Values estimated by a neural network for real and hypothetical materials (not simulated directly):

We ran ML-r2SCAN+rVV10 on monolayer MoSSe (S side down)/rhodium(110) and found that its work of adhesion W_adh for rigid separation is 1.83 J/m².

We ran ML-r2SCAN+rVV10 with HSE06 band edges on tetragonal PZT 50/50 (110) [perovskite (100)] deposited on tetragonal hafnium disulfide (001) and found that its hole barrier from the film into the substrate is 1.08 eV.